Q: What does ML-DFT-r2SCAN give for La2Si5AgPd2 [P63/mmc]?
A: The bulk modulus K is 109 GPa.

Task: estimate the ML-DFT-PBEsol result for As3 Ba1 Fr1 Ni1 Zr2 [P63mc, hexagonal].
Answer: bulk modulus K 60 GPa

Q: What does ML-DFT-r2SCAN give for ZrNi2 [Fd-3m]?
A: The bulk modulus K is 179 GPa.

Task: estimate the ML-DFT-PBEsol result for H6 K1 Rb2 Rh1 [P-1, triclinic].
Answer: bulk modulus K 18 GPa